Calculated results with some random noise added

monoclinic HfO2, 1NN complex of the H_i defect with Ba on the Hf sublattice | approximate HSE06 (remark: the host may rearrange around Ba_Hf–H_i(+1); the host may rearrange around Ba_Hf(+1); a lower state of Ba_Hf(+1) may be missing) | binding energy (Fermi level at the host's own trapped hole's level) -0.36 eV